Estimates for ideal, clean interfaces

Task: estimate the ML-predicted r2SCAN+rVV10 result for Rb2Se(111) [Fm-3m]/Ca3Ti2O7(110) [Cmc2_1].
Answer: work of separation (WoS) 0.66 J/m²